Output of a DFT surrogate (not simulated directly).

When La on Sr's site in Sr2TiO3F2 (space group P4/nmm) (in the growth that favours it most) is calculated with ML-r²SCAN with HSE06 band edges (remark: further charges may be stable), the formation energy with Fermi level in mid gap is -1.09 eV.
We ran ML-r²SCAN with HSE06 band edges on P_i in Na3P (space group Pmmn) (in the growth regime where the defect forms most readily) (remark: further charges may be stable) and found that its formation energy with Fermi level in mid gap is 1.32 eV.
When V_Cs in Cs3YP2O8 (space group P2_1) (in the growth regime where the defect forms most readily) is calculated with ML-r²SCAN with HSE06 band edges (remark: further charges may be stable), the formation energy with Fermi level in mid gap is -0.29 eV.
We ran ML-r²SCAN with HSE06 band edges on Ge_i in BaGe5O11 (space group P2_1/c) (in the growth regime where the defect forms most readily) (remark: further charges may be stable) and found that its formation energy with Fermi level in mid gap is 0.61 eV.
When Ge on P's site in InP (space group P63mc) (in the growth that favours it most) is calculated with ML-r²SCAN+rVV10 with HSE06 band edges (remark: further charges may be stable), the formation energy with Fermi level in mid gap is 0.67 eV.
When Mo_Se in IrSbSe (space group P2_13) (in the growth regime where the defect forms most readily) is calculated with ML-r²SCAN with HSE06 band edges (remark: further charges may be stable), the formation energy with Fermi level in mid gap is 3.56 eV.
We ran an ML model of the study of a defect (r²SCAN, against HSE06's band edges) on Mg_i in Be2SrBaTe4 (space group Cc) (remark: further charges may be stable) and found that its defect's formation energy in mid-gap, under the growth that favours it is 1.96 eV.
When V_O in CrCaO3 (space group P4/mbm) (in the growth regime where the defect forms most readily) is calculated with ML-r²SCAN with HSE06 band edges (remark: further charges may be stable), the formation energy with Fermi level in mid gap is -0.42 eV.
When Ti_Mo in MoWSe4 (space group P-6m2) (in the growth regime where the defect forms most readily) is calculated with ML-r²SCAN+rVV10 with HSE06 band edges (remark: further charges may be stable), the formation energy with Fermi level in mid gap is 0.49 eV.
When Ta_i in HfC2O6 (space group P-1) is calculated with an ML model of the study of a defect (r²SCAN, against HSE06's band edges) (remark: further charges may be stable), the defect's formation energy in mid-gap, under the growth that favours it is 4.87 eV.
We ran ML-r²SCAN+rVV10 with HSE06 band edges on Sn_Ca in Sn2Ca5Sb6 (space group Pbam) (in the growth regime where the defect forms most readily) (remark: further charges may be stable) and found that its formation energy with Fermi level in mid gap is 0.60 eV.
When Ga on Cd's site in Cd3ZnTe4 (space group I-42m) is calculated with an ML model of the study of a defect (r²SCAN+rVV10, against HSE06's band edges) (remark: further charges may be stable), the defect's formation energy in mid-gap, under the growth that favours it is 0.15 eV.
When Cl_O in Hf3GdLa3O11 (space group C2/c) (in the growth regime where the defect forms most readily) is calculated with ML-r²SCAN with HSE06 band edges (remark: further charges may be stable), the formation energy with Fermi level in mid gap is 2.00 eV.
When Zn on Sc's site in ScGa3N4 (space group Cm) (in the growth that favours it most) is calculated with ML-r²SCAN with HSE06 band edges (remark: further charges may be stable), the formation energy with Fermi level in mid gap is 0.26 eV.
We ran ML-r²SCAN with HSE06 band edges on Si_Al in mullite-type Al4Bi2O9 (in the growth regime where the defect forms most readily) (remark: further charges may be stable) and found that its formation energy with Fermi level in mid gap is 0.02 eV.
When K_Ba in BaAs3P3O16 (space group Amm2) is calculated with an ML model of the study of a defect (r²SCAN, against HSE06's band edges) (remark: further charges may be stable), the defect's formation energy in mid-gap, under the growth that favours it is 0.12 eV.
When N_Se in PtSe (space group P4_2/mbc) (in the growth regime where the defect forms most readily) is calculated with ML-r²SCAN with HSE06 band edges (remark: further charges may be stable), the formation energy with Fermi level in mid gap is 3.62 eV.
We ran an ML model of the study of a defect (r²SCAN, against HSE06's band edges) on Cl_i in CaSr3O4 (space group Pm-3m) (remark: further charges may be stable) and found that its defect's formation energy in mid-gap, under the growth that favours it is 4.05 eV.
We ran an ML model of the study of a defect (r²SCAN+rVV10, against HSE06's band edges) on interstitial F in Ge3B3SbRhSe12 (space group P1) (remark: further charges may be stable) and found that its defect's formation energy in mid-gap, under the growth that favours it is 0.90 eV.
We ran an ML model of the study of a defect (r²SCAN+rVV10, against HSE06's band edges) on F_S in Pt4CdS5 (space group I-4m2) (remark: further charges may be stable) and found that its defect's formation energy in mid-gap, under the growth that favours it is 1.69 eV.
We ran ML-r²SCAN+rVV10 with HSE06 band edges on K vacancy in KInSiTe4 (space group I222) (in the growth that favours it most) (remark: further charges may be stable) and found that its formation energy with Fermi level in mid gap is 0.64 eV.
When Ti on Zn's site in RaZn3TiN4 (space group I41/a) (in the growth that favours it most) is calculated with ML-r²SCAN with HSE06 band edges (remark: further charges may be stable), the formation energy with Fermi level in mid gap is 0.14 eV.
When P_Si in Ca2SiO4 (space group P2_1/c) (in the growth regime where the defect forms most readily) is calculated with ML-r²SCAN with HSE06 band edges (remark: further charges may be stable), the formation energy with Fermi level in mid gap is -0.28 eV.
When H_i in Sr8Sb4OF2 (space group I4/mmm) is calculated with an ML model of the study of a defect (r²SCAN+rVV10, against HSE06's band edges) (remark: further charges may be stable), the defect's formation energy in mid-gap, under the growth that favours it is 0.94 eV.